ScSe<sub>2</sub>S (space group Cmcm)
functional: ML-r2SCAN+rVV10
plasma energy: 7.21 eV

BiPt<sub>3</sub>In<sub>2</sub> (space group R-3)
functional: ML-r²SCAN
plasma energy: 3.96 eV

La<sub>2</sub>Pd<sub>12</sub>Si<sub>7</sub> (space group P-3)
functional: ML-r²SCAN
plasma energy: 2.70 eV

Mg6FeNi7Ag2Pd5 (space group I4mm)
functional: ML-r²SCAN
plasma energy: 4.53 eV

LaPtZn<sub>2</sub> (space group P4<sub>2</sub>mc)
functional: ML-r²SCAN
plasma energy: 3.81 eV

Ag<sub>8</sub>MnSe<sub>6</sub> (space group Pmn2<sub>1</sub>)
functional: ML-r2SCAN, from the Fermi surface
average plasma frequency ω<sub>p</sub>: 1.22 eV

Ca<sub>4</sub>Sc<sub>3</sub>Al<sub>12</sub>Zn<sub>16</sub>Cu<sub>3</sub> (space group Cmcm)
functional: ML-r²SCAN
plasma energy: 3.12 eV

SrY<sub>3</sub>Ir<sub>8</sub> (space group R3m)
functional: ML-r²SCAN
plasma energy: 2.85 eV

TmZr<sub>2</sub>Pb (space group Cmcm)
functional: ML-r²SCAN
plasma energy: 2.37 eV

Zr<sub>12</sub>Sc<sub>9</sub>Sb<sub>4</sub>As<sub>15</sub> (space group Immm)
functional: ML-r²SCAN
plasma energy: 3.45 eV

SrCa<sub>2</sub>Zn<sub>9</sub> (space group P4/mmm)
functional: ML-r²SCAN
plasma energy: 5.69 eV

Y4InAlSi4 (space group P4/m)
functional: ML-r²SCAN
plasma energy: 2.98 eV